Estimated by a model fitted to DFT

Crystal, System, Functional, Binding energy with pair and constituents neutral [eV]
wurtzite GaN, complex of Sn replacing a Ga atom and a Be_i interstitial, estimated HSE06, 0.06